ML-DFT (r2SCAN) predicts that the Mn₃Ge(210) surface in P4₂/n has a surface energy of 1.4 J/m2.

ML-hybrid DFT (HSE06) gives the YRhO₃(010) surface in Pnma (from the bulk band edges) an ionization energy of 6.7 eV.

ML-DFT (r2SCAN) predicts that HfZr₃Fe₆Al₂ in Cm has a shear modulus of 79 GPa.

ML-DFT (r2SCAN) predicts that the Ag₂AuAl(213) surface in I4/mmm has a work function of 4.5 eV.

ML-r²SCAN with HSE06 band edges predicts that a missing Tm atom in TmCuB₅O₁₀ in Ibam (at the chemical potential limit most favorable to the defect) (remark: further charges may be stable) has a formation energy with Fermi level in mid gap of 4.2 eV.

an ML model of a learned potential predicts that non-crystalline Al₂₁.₇Y₁₄.₇Ta₄.₅O₄₅.₅N₁₃.₆ has a density of 4.6 g/cm³.

ML-r²SCAN+rVV10 predicts that Zr₅W₂O₁₆ in C2/m has a predicted band gap of 2.8 eV.

ML-r²SCAN+rVV10 predicts that amorphous Sn14Si19Ta67 (remark: a learned potential made the glass) has a density of 13.4 g/cm³.

ML-DFT (r2SCAN) predicts that Sc3MgZr2 in P4/mmm has a shear modulus of 33 GPa.

ML-DFT (r2SCAN) gives Y2(SO4)3 in R-3c (remark: without LO-TO splitting) a highest zone-center phonon frequency of 1269 cm-1.

ML-DD-RSH-CAM gives a Te dopant on a N site in orthorhombic CaSiN₂ (remark: further charges may be stable) a transition level above valence band (0/-1) of 4.2 eV.

ML-r²SCAN+rVV10 gives Ba₆Sn₃GeP₈ in C2/c a mean electron effective mass of 0.7 m_e.